Please note that all values here are machine-learned estimates of the indicated method's results, not actual calculations or measurements. Some random noise has been added.

If ML-r2SCAN is used for vanadium at an interstitial site at the Ge(110) face beneath a layer of Ti (remark: an idealized interface), the resulting best-site segregation energy (interface minus semiconductor interior) is -3.46 eV.
The ML-r2SCAN number for the segregation energy (dopant energy at the best interface site minus that inside the semiconductor) of the Cu_i defect at the Pb/Si(111) interface (remark: an idealized interface) is -1.6 eV.
The minimum segregation energy (interface minus semiconductor interior, at the most favourable site) obtained with ML-r2SCAN for bismuth occupying one Si site at the Si(001) face beneath a layer of LaZn4 (remark: an idealized interface) is -1.8 eV.
This section concerns silicon on a host lattice site at the Na/Ge(111) interface (remark: an idealized interface), whose bulk-to-interface segregation energy in ML-r2SCAN is about 0.24 eV.
Here the interface segregation energy (lowest-energy interface site minus semiconductor bulk site) for an extra palladium atom between lattice sites placed at the VRh-on-Si(001) interface (remark: an idealized interface) is given by ML-r2SCAN as about -1.6 eV.
For the segregation energy (minimum dopant energy over interface sites minus its energy within the semiconductor) for one titanium atom in an interstitial position at the plane of contact between Mn5Ge3 and SiGe(110) (remark: an idealized interface), the ML-r2SCAN value is -2.8 eV.
Question: For Ru2Si on SiGe(001) with the ruthenium interstitial at the interface (remark: an idealized interface), what is the best-site segregation energy (interface minus semiconductor interior) in ML-r2SCAN? Answer: about -2.3 eV.
In this work, the segregation energy (negative when the best interface site is more stable than a site inside the semiconductor) for a single nitrogen atom replacing Si where HfRu meets Si(110) (remark: an idealized interface) at the ML-r2SCAN level is -3.2 eV.
